A fitted model's guesses for materials that may not exist (not first-principles results)

1. Ti2VPd in P4/mmm: ML-DFT (r2SCAN) spectral position of the reflectivity minimum 432 nm